Machine-learning estimates, not calculations

We ran ML-predicted r2SCAN+rVV10 on rhombohedral RbLaO₂(10-14) with a hexagonal ScB₂(10-11) overlayer (remark: this method failed a lab check: work of separation) and found that its work of interfacial separation is 0.85 J/m².
When Fm-3m CaF2(111) on I4/mmm Ca4Sb2O(001) is calculated with ML-predicted r2SCAN+rVV10, the work of interfacial separation is 0.48 J/m².
When tetragonal Cu₂ZnSiTe₄(001) with a B2 PrMg(100) overlayer is calculated with ML-predicted r2SCAN+rVV10 (remark: this method failed a lab check: work of separation), the work of interfacial separation is 2.22 J/m².
We ran ML-predicted r2SCAN+rVV10 on rhombohedral RbHoS₂(0001) with a fcc Pb(100) overlayer (remark: this method failed a lab check: work of separation) and found that its work of interfacial separation is 0.22 J/m².
We ran ML-predicted r2SCAN+rVV10 on tetragonal PbClF(001) with a MoSi2-type TaNi₂(001) overlayer (remark: this method failed a lab check: work of separation) and found that its work of interfacial separation is 0.75 J/m².
We ran ML-predicted r2SCAN+rVV10 on cubic K₂O(110) with a cubic GaP(110) overlayer and found that its work of interfacial separation is 1.07 J/m².
We ran ML-predicted r2SCAN+rVV10 on orthorhombic CuTe(001) with a cubic ScAs(100) overlayer and found that its work of interfacial separation is 0.45 J/m².
When cubic SrS(100) with an orthorhombic FeAl₆(100) overlayer is calculated with ML-predicted r2SCAN+rVV10 (remark: this method failed a lab check: work of separation), the work of interfacial separation is 0.63 J/m².
When rhombohedral LaCuO₂(01-12) with an orthorhombic PtSi(101) overlayer is calculated with ML-predicted r2SCAN+rVV10 (remark: this method failed a lab check: work of separation), the work of interfacial separation is 1.21 J/m².
We ran ML-predicted r2SCAN+rVV10 on tetragonal Sr₂Nb₅O₉(001) with a β′-TaRu(101) overlayer and found that its work of interfacial separation is 2.13 J/m².
When Cmcm ZrSi(010) on P4/nmm LaCuOSe(100) is calculated with ML-predicted r2SCAN+rVV10 (remark: this method failed a lab check: work of separation), the work of interfacial separation is 1.12 J/m².
We ran ML-predicted r2SCAN+rVV10 on P63/m Nb3S4(10-10) on P6/mmm AlB2(10-11) and found that its work of interfacial separation is 1.67 J/m².